Learned estimates of DFT results for real and hypothetical materials (not calculations):

| Crystal | Theory | Remark | Electron barrier [eV] |
|---|---|---|---|
| Ru2P/GaAs (100) contact | ML-r²SCAN with HSE06 band edges | this method failed a lab check | 0.62 |
| Ti2AlC/α-Ga2O3 (0001) contact | ML-r²SCAN with HSE06 band edges | this method failed a lab check | -0.22 |
| Mg5Ga2/ZnO (000-1) contact | ML-r²SCAN with HSE06 band edges | this method failed a lab check | -0.12 |
| Mo3Ga/CdTe (001) contact | ML-r²SCAN with HSE06 band edges | this method failed a lab check | 0.53 |
| HfPd3/Si (100) contact | ML-r²SCAN with HSE06 band edges | this method failed a lab check | 0.55 |
| MgEr/ZnSe (110) contact | ML-r²SCAN with HSE06 band edges | this method failed a lab check; 4f levels left out | 0.34 |
| Ni2B on Cd2SeTe(001) | ML-r²SCAN with HSE06 band edges | this method failed a lab check | 0.13 |
| BaSi/InAs (100) contact | ML-r²SCAN with HSE06 band edges | this method failed a lab check | -0.65 |
| Nb3Ir/Ge (111) contact | ML-r²SCAN with HSE06 band edges | this method failed a lab check | 0.52 |
| ScIn3/β-Ga2O3 (010) contact | ML-r²SCAN with HSE06 band edges | this method failed a lab check | 0.07 |
| ReB2 on Ge(001) | ML-r²SCAN with HSE06 band edges | this method failed a lab check | 0.56 |
| Zr2Cu on GaN(0001) | ML-r²SCAN with HSE06 band edges | this method failed a lab check | 1.01 |
| ScAu/O-terminated diamond (111) contact | ML-r²SCAN with HSE06 band edges | this method failed a lab check | 4.02 |
| Nb3Sb/SiGe (100) contact | ML-r²SCAN with HSE06 band edges | this method failed a lab check | 0.57 |
| CuAl on AlAs(001) | ML-r²SCAN with HSE06 band edges | this method failed a lab check | 0.85 |
| ZrAg/ZnTe (110) contact | ML-r²SCAN with HSE06 band edges | this method failed a lab check | 0.91 |